formula  space group  functional  remark  top optical phonon [cm⁻¹]
Tl3HgRu4O14  R-3m, #166  ML-r2SCAN meta-GGA  without LO-TO splitting  694
MnF2  Fd-3m, #227  ML-r2SCAN meta-GGA  without LO-TO splitting  434